Rough figures, taken from calculations and perturbed at random

approximate HSE06 predicts that B on Si's site next to interstitial O in 4H-SiC (P63mc) (remark: B_Si–O_i can rearrange into a lower defect) has a fixed-charge binding energy for B_Si(-1) + O_i(0) → B_Si–O_i(-1) of 1.19 eV.

approximate HSE06 predicts that a nearest-neighbor pair of nitrogen at an oxygen site and magnesium on the hafnium site in monoclinic HfO2 (P21/c) (remark: Mg_Hf–N_O(+3) has rearranged away from the named sites; the host may rearrange around N_O(+3)) has a binding energy of the +3 complex of 3.18 eV.

approximate HSE06 predicts that a single O vacancy as a nearest neighbour of a single Ga atom replacing Al in α-Al2O3 has a binding energy (positive if they attract) (Ga_Al(0) + v_O(0) → Ga_Al–v_O(0)) of 1.24 eV.

approximate HSE06 predicts that Zn on Si's site next to interstitial Cu in silicon has a binding energy, neutral complex from neutral partners of 1.6 eV.

approximate HSE06 predicts that the C_O substitutional defect and the Nb_Zr substitutional defect on neighbouring sites in monoclinic ZrO2 has a pair binding energy for a Fermi level at mid-gap of 0.09 eV.